These calculated values have been blurred a little, so none is exact

With approximate HSE, we obtain for a P substitutional on C adjacent to a Mg substitutional on Si (P_C–Mg_Si) in 4H-SiC a (+1/0) donor level above the valence band of 0.53 eV.